Predictions of a model fitted to DFT for possibly hypothetical materials (not simulated directly)

a-SiTaOxNy (Si:Ta = 62:38, O:N = 86:14) / ML-r2SCAN meta-GGA (remark: a learned potential made the glass) / formation energy E_f: -2.60 eV atom⁻¹
Ba8RhIr2 [P-1], (10-4) surface / ML-r²SCAN+rVV10 / electron work function: 2.33 eV
a-Pb–Si (10 at.% Pb and 90 at.% Si) / an ML model of a learned potential / mass density: 4.11 g/cm³
monoclinic Mg4In5Sn2 [P2/m] / ML-r2SCAN meta-GGA / shear modulus: 12.2 GPa
amorphous As15Sb10Si14Se33Te28 / ML-r²SCAN+D3 (remark: a learned potential made the glass) / estimated electronic gap not counting tail states: 1.47 eV
monoclinic AgSnPO5 [C2/c], (201) slab, from the bulk band edges / ML-r2SCAN meta-GGA / ionization potential (IP): 6.68 eV
V2OsB2 [P4/mnc], (101) surface / ML-r2SCAN meta-GGA / electron work function: 4.70 eV
hexagonal Hf7N [P6_3/mmc], (11-20) slab / ML-r2SCAN meta-GGA / electron work function: 3.43 eV
monoclinic LaNi12Pd3Pt3Rh [C2/m] / ML-r2SCAN meta-GGA / Drude plasma frequency: 3.50 eV
tetragonal Ba4As2O(001) with a rhombohedral Ca2AsI(10-11) overlayer / ML-r²SCAN+rVV10 with HSE06 band edges / E_v(Ca2AsI) - E_v(Ba4As2O): -0.43 eV
CuPd(110) on LaPO4(010) (monazite structure) / ML-r²SCAN+rVV10 with HSE06 band edges / Schottky barrier Φ_n: 3.98 eV
monoclinic LiCaYMg3N4 [Pc] / ML-r²SCAN+rVV10 / bulk modulus: 117 GPa
cubic Zr5Ta2Ga2Co26 [I-43m] / ML-r2SCAN meta-GGA / Drude plasma frequency: 2.14 eV
rhombohedral BS (boron monosulfide) [R-3m], F_S center / ML-HSE06 hybrid DFT (remark: further charges may be stable) / E(1+/0) - E_VBM: 1.02 eV
rhombohedral CoRu3Sb9Te3 [R3], V_Te[0] center, tellurium-rich environment / ML-r²SCAN+rVV10 / E_f: 3.38 eV
triclinic Nb2MoO8 [P1], W_Nb center, at the allowed chemical potentials that minimize its formation energy / ML-r²SCAN with HSE06 band edges (remark: further charges may be stable) / formation energy with the Fermi level at midgap: -1.03 eV